crystal, space group, system, method, remark, result
Mn3Rh3Pt2, Cmmm, -, ML-DFT (r2SCAN), -, estimated band gap E_g 0.00 eV
Mg1 Ni4 O5(001), #12, from the bulk band edges, ML-hybrid DFT (HSE06), -, ionization potential 5.71 eV
Rb2 Sn2 Te3, #14, -, ML-r²SCAN+rVV10, -, effective hole mass 1.09 m_0
Fe2 O7 Zn4, #10, "diffusion of interstitial oxygen, ion charge: -2, path: the easiest", ML-r²SCAN on a learned potential's paths, -, migration energy 1.09 eV
Au3In on AlP(001), -, -, ML-r²SCAN with HSE06 band edges, this method failed a lab check, barrier height Φ_Bn 0.97 eV
P4/nmm HfSiS(001) on P42/mmc PtS(101), -, -, ML-r²SCAN+rVV10, this method failed a lab check, work of separation W_sep 0.62 J m⁻²
two-layer ZrTiTe4, -, -, ML-r²SCAN+rVV10, this method failed a lab check, ideal work of separation 0.343 J m⁻²
non-crystalline Ge0.76Al0.24O1.276N0.403, -, -, ML-hybrid DFT (HSE06), a learned potential made the glass, estimated energy gap including band tails 3.75 eV
largely disordered Lu3Pd electrode on HfO2, -, -, ML-DFT (r2SCAN), a learned potential made the glass, W_sep (unrelaxed) 4.41 J m⁻²
Na1 O2 Tb1(112), #141, -, ML-DFT (r2SCAN), 4f levels left out, ionization potential 4.44 eV
Cs2SnCl6(100) (Fm-3m)/BaTe3(001) (P-421m) heterojunction, -, -, ML-r²SCAN+rVV10 with HSE06 band edges, -, valence band lineup (Cs2SnCl6 measured from BaTe3) -0.85 eV
Fe1 Pd3(110), #221, -, ML-DFT (r2SCAN), -, electron work function 4.55 eV
Cs1 Dy1 S4, #125, point defect Br(S), ML-DD-RSH-CAM, further charges may be stable; 4f levels left out, transition level ε(1+/0) measured from the VBM 0.88 eV
amorphous Si94Y6 oxynitride with 36% N, -, -, an ML model of a learned potential, -, density ρ 2.76 g/cm³
Cu1 F1 Pb1 S1(001), #129, from the bulk band edges, ML-DFT (r2SCAN), -, ionization potential 4.18 eV
Pd3 Sn2 Y1(0001), #194, -, ML-DFT (r2SCAN), -, surface formation energy 1.10 J m⁻²
Ba2 Co1 O8 P2(11-1), #14, from the bulk band edges, ML-hybrid DFT (HSE06), -, ionization potential 6.05 eV
F1 Ge2 S3, #12, "Ge–S exchange defect, charge: 0", ML-DFT (r2SCAN), -, ΔE for site exchange of a nearby atom pair 3.03 eV
Cs4 Np1 S4 Se1 Sn1, #43, -, ML-r²SCAN+rVV10, -, electron band mass 12.3 m_0
MnFe5Ge2, I4/mmm, (114) surface, ML-DFT (r2SCAN), -, surface formation energy 1.61 J m⁻²
B2 Li2 Se5, #15, -, ML-r²SCANh, without LO-TO splitting, highest-frequency Γ mode without LO–TO splitting 673 cm⁻¹
Nb4SnB2P, P-6m2, -, ML-DFT (r2SCAN), -, shear modulus μ 109 GPa
C2 Cs2 Mo1 O4 S5, #33, "Cs–Mo exchange defect, charge: 0", ML-DFT (r2SCAN), -, ΔE for site exchange of a nearby atom pair 4.62 eV
Ca3 In3 O14 Si2 Ta1, #150, -, ML-hybrid DFT (HSE06), -, high-frequency dielectric constant 3.30